ML estimates (not simulated directly)

Calculations on YZrPd₆ in P4/mmm with ML-r²SCAN yield a shear modulus of elasticity of 75 GPa.
With ML-r²SCAN, we obtain for Zr₂Ti in Pnma a shear modulus of elasticity of 39.5 GPa.
Calculations on Ti4IrPtAu4 in C2 with ML-r²SCAN yield a shear modulus of elasticity of 55 GPa.
With ML-r2SCAN+U+rVV10, we obtain for GaV3O9 in C2/c a shear modulus of elasticity of 29.2 GPa.
With ML-r²SCAN, we obtain for YbI in Fm3̄m a shear modulus of elasticity of 15.8 GPa.
With ML-r²SCAN, we obtain for YPd₂AsP in I4/mmm a shear modulus of elasticity of 39.3 GPa.
With ML-r²SCAN, we obtain for LaHfFe in Ia-3 a shear modulus of elasticity of 20.1 GPa.
With ML-r²SCAN, we obtain for Mn₅Ni₈Sn₃ in C2/m a shear modulus of elasticity of 57 GPa.